Ra3Y2MoO9 in P-1; ML-HSE06; predicted electronic band gap 3.17 eV
monoclinic YTa2O5N in Pc, no. 7; ML-r2SCAN, quasi-harmonic to first order; r²SCAN orientation-averaged coefficient of linear thermal expansion at 300 K 6.3 ppm/°C